# Output of a DFT surrogate for known or invented materials (not calculations)

With ML-r2SCAN meta-GGA, we obtain for YAu2In3 (No. 26) an intrinsic resistivity at 300 K of 33.0 micro-ohm cm.